Approximate values: calculated results with some random noise added.

Estimated valence-band offset (CdPSe₃ minus BiOCl) for a bilayer with BiOCl on top of CdPSe₃ (remark: this method failed a lab check: barrier for holes) (approximate r²SCAN+rVV10 with HSE06 band edges): about 2.01 eV.
The value we adopt for the approximate HSE06 metastable (-2/-1) defect level below the bottom of the conduction band of the O vacancy neighboring a H interstitial defect (V_O–Hᵢ) in wurtzite beryllium monoxide (No. 186) is about 0.8 eV.
Entry for oxygen substituted for nitrogen at the interface of In₀.₂₅Ga₀.₇₅N grown on GaN(0001) (2.85×10¹⁴ per cm²): approximate r2SCAN E_seg (relative to bulk In₀.₂₅Ga₀.₇₅N) = 0.02 eV.
Estimated energy of the lowest-lying structure found with net charge -1 and pair distance 4.56 Å, referenced to the closest pair for a Mg dopant on a Zr site neighboring a Ta dopant on a Zr site (MgZr–TaZr) in m-zirconium(IV) oxide (approximate r2SCAN): 0.14 eV.
Method: approximate r²SCAN+rVV10 with HSE06 band edges; property: valence-band offset (GaTe minus PbBi₂Te₄); structure: a bilayer with PbBi₂Te₄ on top of GaTe (remark: this method failed a lab check: barrier for holes); value: -0.49 eV.
For 1L HfSe₂ contacted by Cu(100), the ideal work of separation (unrelaxed) expected from approximate r²SCAN+rVV10 is about 0.8 J/m2.
Here the solute-vacancy binding energy (positive when binding is favorable) for Re migration by the vacancy mechanism in Pt (Fm-3m, fcc, on Pt's site, paired with a vacancy of Pt) is given by approximate r2SCAN as about 0.15 eV.
We report the approximate r2SCAN activation barrier for 3D migration (upper bound) for Pt migration by the vacancy mechanism in TaN (P-6m2, WC-type, on Ta's site, paired with a vacancy of Ta) as 4.16 eV.
In the approximate r2SCAN description of diffusion of Si-site Sb via Si vacancies in 3C-carborundum (q = 0, unpaired electrons: 1), the highest saddle-point energy for solute jumps is 3.46 eV.
Within approximate r2SCAN, the activation barrier for 3D migration (upper bound) for migration of the Ge interstitial in zircon-type ZrSiO₄ (q = 0) comes to 1.6 eV.
The approximate r2SCAN prediction for the solute-vacancy binding energy (positive when binding is favorable) of Ag migration by the vacancy mechanism in Ni (Fm-3m, fcc, on Ni's site, paired with a vacancy of Ni) is 0.26 eV.
For a system consisting of antimony substituted for arsenic at the interface of In₀.₂₅Ga₀.₇₅As grown on GaAs(001) (1.56×10¹⁴ per cm²), the approximate HSE06 site energy w.r.t. the main interface site (substituting for As, 4th GaAs atomic layer) is about 0.0 eV.
The approximate r²SCAN (VASP, relaxed) functional places the electron barrier height shift for In substituting for Si in atomic layer 1 (site 2, coordinated by 1 Ti, 2 Ge and 2 Si) in sample 2 of an amorphous Ti₀.₃₃(Si,Ge)0.67 contact on Si₀.₅Ge₀.₅ at 0.17 eV.
The predicted migration energy in the (1 1 1) plane for migration of the C interstitial in fluorite-type calcium difluoride (q = -2, unpaired electrons: 2) (remark: In r2SCAN a form with the displaced host atom further from the guest, or the host further rearranged, lies up to 0.3 eV below the lowest compact form), using approximate HSE06, is about 0.44 eV.
With approximate r²SCAN with HSE06 band edges, the Ec − EF at the interface for Ir on AlGaN2(10-10) (remark: this method failed its lab check) is about 2.6 eV.
The conduction-band offset (Hg₀.₁₂₅Zn₀.₈₇₅Se minus Hg₀.₀₆₂₅Zn₀.₉₃₇₅S₀.₃₁₂₅Se₀.₆₈₇₅) for the junction between Hg₀.₀₆₂₅Zn₀.₉₃₇₅S₀.₃₁₂₅Se₀.₆₈₇₅ and HgZnSe (Hg content 12.5%) on GaAs(001), according to approximate HSE06+SOC, is -0.19 eV.
Next is a Cd dopant on a Ga site neighboring a Ga self-interstitial (Cd_Ga–Gaᵢ) in wurtzite gallium mononitride (No. 186), where approximate HSE06 puts the binding energy (> 0 is attractive) for neutral pair from neutral constituents at about 3.74 eV.
Next is Sn migration by the interstitial mechanism in Y3Al5O12 (Ia-3d, garnet, charge +4) (remark: r2SCAN's barrier changed by -0.30 eV from the smaller supercell to the larger, so it may not be converged in the cell's size; In r2SCAN a form with the displaced host atom further from the guest, or the host further rearranged, lies up to 0.2 eV below the lowest compact form), where approximate HSE06 puts the E_mig for 3D diffusion at about 2.4 eV.
